Surrogate-model predictions

Task: estimate the ML-predicted HSE06 result for an In_Ga substitution paired with an extra, interstitial Cl atom in zinc-blende GaAs.
Answer: fixed-charge binding energy (q = -1) 0.15 eV

Task: estimate the estimated HSE06 result for Ge on Si's site next to interstitial Cu in 3C-SiC.
Answer: binding energy evaluated at the valence band's top 0.08 eV

Q: What does ML-HSE06 give for one Mn atom in an interstitial position adjacent to C on the Si sublattice in SiGe, ordered as zinc blende (the real alloy is random) (remark: shallow levels aren't counted)?
A: The energy of the +1/0 transition above the valence band top is 0.76 eV.

Q: What does ML-predicted HSE06 give for the P_Hf-V_Hf complex in baddeleyite-type HfO2?
A: The energy gain upon P_Hf(+1) + v_Hf(0) → P_Hf–v_Hf(+1) is 0.8 eV.

Task: estimate the ML-predicted HSE06 result for the Cl_O-Cu_Sn pair in alpha-SnO [P4/nmm].
Answer: binding energy for all-neutral constituents 1.14 eV

Task: estimate the estimated HSE06 result for Cl on Si's site next to interstitial O in diamond cubic Si [Fd-3m].
Answer: energy gain upon Cl_Si(+1) + O_i(0) → Cl_Si–O_i(+1) 0.83 eV

Task: estimate the ML-predicted HSE06 result for chlorine replacing an oxygen atom paired with sulfur at an oxygen site in rutile SnO2.
Answer: binding energy evaluated at mid-gap 0.24 eV

Task: estimate the ML-predicted HSE06 result for the nearest-neighbour pair of the C interstitial and Fe substituting for Hf in hafnon, HfSiO4.
Answer: binding energy (positive if they attract) (Fe_Hf(-1) + C_i(+1) → Fe_Hf–C_i(0)) 2.34 eV

Task: estimate the ML-HSE06 result for Se interstitial with charge +1 in wurtzite ZnO.
Answer: activation energy for migration 0.86 eV

Q: What does ML-estimated HSE06 give for a complex of the Be-on-Mg substitution and Zn substituting for Mg at nearest-neighbour separation in MgO [Fm-3m]?
A: The energy released by the reaction Be_Mg(0) + Zn_Mg(+1) → Be_Mg–Zn_Mg(+1) is 0.42 eV.

Task: estimate the ML-predicted HSE06 result for a complex of cadmium substituting for gallium and a nitrogen interstitial in wurtzite GaN (remark: shallow levels aren't counted).
Answer: 0/-1 charge-state transition energy above the VBM 2.66 eV

Task: estimate the estimated HSE06 result for an extra F atom between lattice sites directly beside B at a site normally held by C in cubic diamond (C).
Answer: binding energy (positive if they attract) (between neutral defects) 0.28 eV

Task: estimate the surrogate HSE06 result for Ca substituting for Si as a nearest neighbour of the O_i defect in α-quartz SiO2 (remark: shallow levels aren't counted).
Answer: thermodynamic 0/-1 level above the valence band 2.66 eV

Q: What does ML-HSE06 give for a complex of a boron atom occupying an aluminum site and a Co_i interstitial in α-Al2O3?
A: The reaction energy gain for B_Al(0) + Co_i(+2) → B_Al–Co_i(+2) is 1.03 eV.

Q: What does estimated HSE06 give for the 1NN complex of one Si atom in place of a host Al atom with a single P atom replacing As in zinc-blende AlAs?
A: The pair binding energy (P_As(0) + Si_Al(+1) → P_As–Si_Al(+1)) is 0.02 eV.

Q: What does estimated HSE06 give for the first-neighbour pair formed by P occupying one Zr site and the In-on-Zr substitution in baddeleyite (ZrO2) (remark: shallow levels aren't counted)?
A: The CBM-referenced depth of ε(-2/-4) is 0.15 eV.